Ga3Fe3Ge2 (No. 2), (10-1) surface plane by ML-RPBE => DFT-RPBE adsorption energy E_ads of N 0.13 eV
Ni2Mo (No. 10), (001) surface plane by an ML model of the study of adsorption in HSE06 (starting from r2SCAN+rVV10's structures) => energy of adsorption of CO from the Heyd–Scuseria–Ernzerhof (HSE06) functional -1.82 eV